Compound, Symmetry, System, Method, Remark, Result
Sr₃Pd₃Al, No. 166, -, ML-DFT-r2SCAN, -, estimated band gap 0.00 eV
Cu₃Mg/amorphous hafnium oxide interface, -, -, ML-DFT-r2SCAN, a learned potential made the glass; this method failed a lab check, effective work function 3.58 eV
ReFeSi2, P21, (10-1) surface, ML-DFT-r2SCAN, -, surface energy 2.20 J/m2
fergusonite dysprosium orthoniobate, -, "(11-1)-oriented surface, from the bulk band edges", ML-DFT-r2SCAN, 4f levels left out, ionization potential 5.84 eV